Approximate values: calculated results with some random noise added.

Note that the approximate HSE06 + SOC electron barrier from the first layer into the second for a GaP1−xSbx (x = 0.625)/InxGa1−xP (x = 0.6875) heterostructure, pseudomorphic on GaAs(001) is about 0.0 eV.
Approximate HSE06 + SOC | an In0.625Ga0.375As0.875P0.125/InAs1−xPx (x = 0.75) heterostructure, pseudomorphic on InP(001) | electron barrier from the first layer into the second | about 0.36 eV
For the electron barrier from the first layer into the second for a ZnS1−xSex (x = 0.25)/ZnS heterostructure, pseudomorphic on ZnS(001), the approximate HSE06 + SOC value is 0.15 eV.
For the electron barrier from the first layer into the second for an InxAl1−xP (x = 0.625)/GaAs heterostructure, pseudomorphic on GaAs(110), the approximate HSE06 + SOC value is -0.20 eV.
As for InAs0.125P0.875/In0.5Al0.5As on InP(001), the electron barrier from the first layer into the second with approximate HSE06 + SOC comes out at 0.29 eV.
The approximate HSE06 + SOC data give the electron barrier from the first layer into the second for an InxAl1−xAs (x = 0.25)/InP heterostructure, pseudomorphic on InP(110) as -0.14 eV.
Result for Al0.375Ga0.625As0.625P0.375/In0.375Ga0.625As0.3125P0.6875 on GaAs(001), approximate HSE06 + SOC level, electron barrier from the first layer into the second: about 0.16 eV.
If you need the electron barrier from the first layer into the second for a KTaxSb1−xO3 (x = 0.5)/YLuO3 heterostructure, pseudomorphic on KTa0.5Sb0.5O3(001) (remark: this method failed a lab check: barrier for electrons), approximate dielectric-dependent hybrid + SOC gives 1.97 eV.
Applied to β-Al0.5Ga1.5O3/β-Al1.25Ga0.75O3 on β-Ga2O3(010), approximate dielectric-dependent hybrid + SOC gives the electron barrier from the first layer into the second as 0.68 eV.
Q: What is the approximate HSE06 + SOC electron barrier from the first layer into the second for GaP/Al0.8125Ga0.1875P on GaP(001)? A: -0.5 eV.
System: a Hg0.3125Cd0.4375Mg0.25S/ZnxMg1−xS (x = 0.1875) heterostructure, pseudomorphic on GaAs(001); functional: approximate HSE06 + SOC; electron barrier from the first layer into the second: about 1.19 eV.
In the case of Al0.3125Ga0.6875As0.4375Sb0.5625/In0.4375Al0.5625As on InP(001), the electron barrier from the first layer into the second from approximate HSE06 + SOC is -0.29 eV.
